{"compound": "Gd5Mo2O12", "space_group": "C2/m", "method": "ML-HSE", "birefringence": 0.399}